Surrogate-model predictions

When C2/m Nb6C5(110) on Fm-3m ThN(100) is calculated with ML-estimated r2SCAN+rVV10, the W_sep is 2.34 J m-2.